Surrogate-model predictions

{"formula": "P-31m InSiTe3(0001) on R-3m Sb2Te3(0001)", "xc": "estimated r²SCAN+rVV10", "work of interfacial separation [J/m^2]": 0.35}
{"formula": "hexagonal Hf5Si3 (10-10) deposited on B2 TiTc (110)", "xc": "estimated r²SCAN+rVV10", "work of interfacial separation [J/m^2]": 5.1}
{"formula": "cubic Fe3O4 (111) deposited on hexagonal FeSn (10-10)", "xc": "estimated r²SCAN+rVV10", "work of interfacial separation [J/m^2]": 1.69}
{"formula": "Fm-3m Pb(111) on P-3m1 TiTe2(0001)", "xc": "estimated r²SCAN+rVV10", "work of interfacial separation [J/m^2]": 0.58}
{"formula": "fcc Au (100) deposited on rock-salt NaI (110)", "xc": "estimated r²SCAN+rVV10", "remark": "this method failed a lab check: work of separation", "work of interfacial separation [J/m^2]": 0.63}
{"formula": "Pm-3m ThTe(110) on Fm-3m CoSi2(111)", "xc": "estimated r²SCAN+rVV10", "work of interfacial separation [J/m^2]": 2.15}
{"formula": "Pm-3m YbHg(110) on R-3c GaF3(01-12)", "xc": "estimated r²SCAN+rVV10", "remark": "this method failed a lab check: work of separation", "work of interfacial separation [J/m^2]": 1.83}
{"formula": "Fm-3m Pd(100) on P-43m Cu3TaSe4(110)", "xc": "estimated r²SCAN+rVV10", "remark": "this method failed a lab check: work of separation", "work of interfacial separation [J/m^2]": 1.59}
{"formula": "P4/mmm MnPt(101) on I4/mcm Hf2Si(001)", "xc": "estimated r²SCAN+rVV10", "work of interfacial separation [J/m^2]": 3.88}
{"formula": "Pnma IrGe(101) on Pmmn CuTe(001)", "xc": "estimated r²SCAN+rVV10", "work of interfacial separation [J/m^2]": 0.75}
{"formula": "Im-3m Mo(100) on P-6m2 ZrTe(11-20)", "xc": "estimated r²SCAN+rVV10", "work of interfacial separation [J/m^2]": 2.98}
{"formula": "rhombohedral Bi (01-12) deposited on zinc-blende ZnTe (111)B", "xc": "estimated r²SCAN+rVV10", "remark": "this method failed a lab check: work of separation", "work of interfacial separation [J/m^2]": 0.43}
{"formula": "cubic ScPt (110) deposited on cubic ScPd3 (100)", "xc": "estimated r²SCAN+rVV10", "work of interfacial separation [J/m^2]": 3.3}
{"formula": "P63/mmc Co(10-11) on Fm-3m KCl(100)", "xc": "estimated r²SCAN+rVV10", "remark": "this method failed a lab check: work of separation", "work of interfacial separation [J/m^2]": 0.6}
{"formula": "Rh (001)/Zr-terminated SrZrO3 (010)", "xc": "estimated r²SCAN+rVV10", "remark": "this method failed a lab check: a work of adhesion's change between two substrates", "work of separation (WoS) [J/m^2]": 1.71}
{"formula": "orthorhombic Nb5B6 (010) deposited on tetragonal Ir3Si (001)", "xc": "estimated r²SCAN+rVV10", "work of interfacial separation [J/m^2]": 5.53}